Estimates for ideal, clean interfaces

Crystal  Theory  Remark  Work of separation (WoS) [J m-2]
cubic PtIn₂(111) deposited on rhombohedral SnSb₂Te₄(0001)  surrogate r2SCAN+rVV10  this method failed a lab check: work of separation  0.63
tetragonal TiAl₃(001) deposited on hexagonal Tm(101̄0)  surrogate r2SCAN+rVV10  -  2.86